crystal & symmetry & method & result \\
\hline
CsLuBaS3 & Cmcm & ML-r²SCAN+rVV10 & longitudinal sound speed 3.7 km/s \\
Hf3Co8In & P3m1 & ML-r2SCAN meta-GGA & spin polarisation of current 32 % \\
HfLa$_2$O$_5$ & Pnma & ML-r2SCAN meta-GGA & Debye temperature 371 K \\
Cu$_{10}$I$_{18}$Na$_2$PdTl$_4$ & P1 & an ML model of an independent-particle absorption spectrum (r²SCAN, shifted to HSE06's gap) & refractive index at 589 nm 2.6 \\
RbYMnS3 & Cmcm & ML-r2SCAN meta-GGA & Curie Weiss temperature -338 K \\
Cu$_2$Mg$_8$Sn & C2/m & ML-r2SCAN meta-GGA & interband ε2 (2 eV) 21 \\
Ga$_2$Ni$_5$Pt$_2$ & C2/m & ML-r2SCAN meta-GGA & interband ε2 (5 eV) 7.1 \\
Ga$_2$Ir$_5$Y & Immm & ML-r2SCAN meta-GGA & interband ε2 (2 eV) 24 \\